ML-r2SCAN+rVV10 gives K2GeBr6 (P21/c) a hydrostatic pressure coefficient of the energy gap of -93 meV/GPa.